Machine-learning estimates, not calculations

| Compound | Space group | Case | Theory | Migration barrier [eV] |
|---|---|---|---|---|
| hexagonal SiC (silicon carbide) | P63mc, no. 186 | interstitial Mn diffusion, 4H, 1+ charge state | ML-r²SCAN | 3.27 |